Estimated by a model fitted to DFT

1. Fm-3m Ag (100) on top of Fm-3m ZrB<sub>12</sub> (100): ML-predicted r2SCAN+rVV10 W<sub>sep</sub> 2 J/m2
2. Fm-3m Mg<sub>2</sub>Si (110) on top of Cmce KO (010): ML-predicted r2SCAN+rVV10 W<sub>sep</sub> 0.7 J/m2
3. Fm-3m LiCl(100) on Pnma ThSe2(101): ML-predicted r2SCAN+rVV10 W<sub>sep</sub> 0.1 J/m2
4. R-3m Sb (0001) on top of R-3 YI<sub>3</sub> (0001): ML-predicted r2SCAN+rVV10 (remark: this method failed a lab check: work of separation) W<sub>sep</sub> 0.2 J/m2
5. Sr-terminated SrZrO<sub>3</sub> (101) (orthorhombic perovskite structure)–Cr (110) interface: ML-predicted r2SCAN+rVV10 (remark: this method failed a lab check: a work of adhesion's change between two substrates) W<sub>sep</sub> 1.6 J/m2
6. Fm-3m HfO2(110) on P-3m1 La2O3(0001): ML-predicted r2SCAN+rVV10 W<sub>sep</sub> 2 J/m2
7. Pm-3m NbIr3(100) on Pmmn Ag3Sn(100): ML-predicted r2SCAN+rVV10 W<sub>sep</sub> 3.6 J/m2
8. Pm-3m TaIr3(100) on I4/mmm Bi2O2Se(103): ML-predicted r2SCAN+rVV10 (remark: this method failed a lab check: work of separation) W<sub>sep</sub> 2.9 J/m2
9. C2/m Pt3Si(11-1) on Fm-3m Co2MnGa(100): ML-predicted r2SCAN+rVV10 W<sub>sep</sub> 4.3 J/m2
10. P4/mmm Sr<sub>2</sub>Nb<sub>5</sub>O<sub>9</sub> (001) on top of I4/m Ta<sub>4</sub>N<sub>5</sub> (001): ML-predicted r2SCAN+rVV10 W<sub>sep</sub> 3.3 J/m2
11. Pm-3m NbIr<sub>3</sub> (110) on top of P-4m2 AlInP<sub>2</sub> (100) [zincblende (110)]: ML-predicted r2SCAN+rVV10 (remark: this method failed a lab check: work of separation) W<sub>sep</sub> 4 J/m2
12. Pm-3m LaZn (110) on top of Fm-3m Ir (111): ML-predicted r2SCAN+rVV10 W<sub>sep</sub> 4 J/m2
13. rubidium hexachloroplatinate (110) on top of Ca3PN(110): ML-predicted r2SCAN+rVV10 W<sub>sep</sub> 1.4 J/m2
14. Fm-3m HgPo(100) on Pmc21 AlGaN2(010) [wurtzite (10-10)]: ML-predicted r2SCAN+rVV10 (remark: this method failed a lab check: work of separation) W<sub>sep</sub> 1 J/m2
15. R-3c Al2O3(0001) on Fm-3m ThO2(111): ML-predicted r2SCAN+rVV10 W<sub>sep</sub> 1.4 J/m2
16. P-3m1 Ti<sub>2</sub>O (10-10) on top of P2<sub>1</sub>/c MoO<sub>2</sub> (10-1): ML-predicted r2SCAN+rVV10 W<sub>sep</sub> 4.9 J/m2
17. P63/mmc Hf(10-11) on P-3m1 ZrS2(0001): ML-predicted r2SCAN+rVV10 (remark: this method failed a lab check: work of separation) W<sub>sep</sub> 2.3 J/m2
18. P-3m1 PdTe<sub>2</sub> (0001) on top of P4<sub>1</sub>2<sub>1</sub>2 Ti<sub>5</sub>Si<sub>4</sub> (100): ML-predicted r2SCAN+rVV10 W<sub>sep</sub> 2.2 J/m2
19. Imma BaPbO<sub>3</sub> (121) on top of Pnma SrZrO<sub>3</sub> (010): ML-predicted r2SCAN+rVV10 W<sub>sep</sub> 1.4 J/m2
20. CaO (110) (rock salt structure)–Pb (001) interface: ML-predicted r2SCAN+rVV10 (remark: this method failed a lab check: a work of adhesion's change between two substrates) W<sub>sep</sub> 0.9 J/m2
21. Im-3m Ta (100) on top of P2<sub>1</sub>/c La<sub>2</sub>SiO<sub>5</sub> (100): ML-predicted r2SCAN+rVV10 (remark: this method failed a lab check: work of separation) W<sub>sep</sub> 1.7 J/m2
22. Pnma GeSe(100) on Fdd2 Sr3As4(010): ML-predicted r2SCAN+rVV10 W<sub>sep</sub> 0.5 J/m2
23. Fm-3m Ba2MgWO6(111) on R-3 CaPtF6(01-12): ML-predicted r2SCAN+rVV10 W<sub>sep</sub> 0.9 J/m2
24. F-43m AgI (110) on top of I-42d CuGaSe<sub>2</sub> (110): ML-predicted r2SCAN+rVV10 W<sub>sep</sub> 0.3 J/m2